Estimates for ideal, clean interfaces

crystal  method  remark  W_sep [J/m2]
Pm-3m SrMg(100)/Pnma SrCaGe(001) stack  surrogate r2SCAN+rVV10  this method failed a lab check: work of separation  1.06
P21/c TaON(100)/R-3m B(01-12) stack  surrogate r2SCAN+rVV10  -  2.95
C2221 Y3TaO7(100) on Fm-3m Na2O(110)  surrogate r2SCAN+rVV10  -  1.3
P63/mmc ZrNi3(10-11)/P21/m MoTe2(001) stack  surrogate r2SCAN+rVV10  -  1.99
F-43m ZnS(100)/P-4m2 InGaP2(112) [zincblende (110)] stack  surrogate r2SCAN+rVV10  -  0.76
Cmcm NbB(001)/I41/amd Sn(101) stack  surrogate r2SCAN+rVV10  -  2.65
R-3c NaNO3(10-14)/Fm-3m CaSe(100) stack  surrogate r2SCAN+rVV10  -  0.34
Pm-3m ScRh3(110) on Immm Rb2PtS2(013)  surrogate r2SCAN+rVV10  this method failed a lab check: work of separation  1.76
Rh(111) coating on SrF2(111)  surrogate r2SCAN+rVV10  this method failed a lab check: a work of adhesion's change between two substrates  0.64
Cmcm BaPd(010)/Pnma GeSe(100) stack  surrogate r2SCAN+rVV10  this method failed a lab check: work of separation  0.98
P-4m2 AlInP2(100) [zincblende (110)]/P4/nmm CaHCl(001) stack  surrogate r2SCAN+rVV10  -  0.3
I41md TaP(001) on Pa-3 PdSb2(100)  surrogate r2SCAN+rVV10  -  3.25